(110)-oriented AgInTeSe surface [P$\bar{4}$, No. 81], from the bulk band edges
functional: ML-DFT-HSE06
electron affinity (EA): 4.75 eV